Estimates, from a fitted model

Each compound, then its ML-estimated band gap [electron volts]
Bi12AsO20, 3.07
Y0.22Bi1.78O3, 3.00
BiNO4, 3.55
Mn0.92Ge0.08ZnTe2 (F-43m), 2.01
Rb2SiMgS4, 4.03
ZnH4O4Cl2N2, 4.08
SrNb2SeO8, 3.56
Ge4Te0.3S0.7O3, 1.89